Surrogate-model predictions

We ran ML-predicted HSE06 on the first-neighbour pair formed by Nb on the Zn sublattice and one Cu atom in an interstitial position in wurtzite ZnO [P63mc] and found that its pair binding energy for a Fermi level at mid-gap is -1.09 eV. We ran ML-predicted HSE06 on substitutional Sn on the Ti sublattice beside Li substituting for Ti in anatase TiO2 and found that its stabilization energy of the pair in Li_Ti(+1) + Sn_Ti(0) → Li_Ti–Sn_Ti(+1) is 0.18 eV. We ran surrogate HSE06 on the nearest-neighbour configuration of interstitial H and N occupying one Te site in cubic CdTe and found that its complex binding energy with E_F at the conduction band's bottom is 1.41 eV. When one Mn atom in place of a host Ga atom with Zn substituting for Ga as its nearest neighbour in wurtzite GaN is calculated with surrogate HSE06, the charge-neutral pair binding energy is 1.19 eV. We ran ML-HSE06 on a nearest-neighbor pair of a H atom at an interstitial site and In on the Si site in β-Si3N4 and found that its binding energy (positive if they attract) (In_Si(-1) + H_i(-1) → In_Si–H_i(-2)) is -0.35 eV. When the C_Al-Sc_Al complex in wurtzite AlN is calculated with surrogate HSE06, the complex binding energy for total charge 0 is 0.61 eV. We ran estimated HSE06 on the Sc_In-Li_i pair in bixbyite In2O3 and found that its stabilization energy of the pair in Sc_In(0) + Li_i(+1) → Sc_In–Li_i(+1) is 0.1 eV. When an extra, interstitial hydrogen atom paired with a lithium interstitial in tetragonal rutile SnO2 is calculated with surrogate HSE06, the binding energy for H_i(+1) + Li_i(+1) → H_i–Li_i(+2) is -0.24 eV.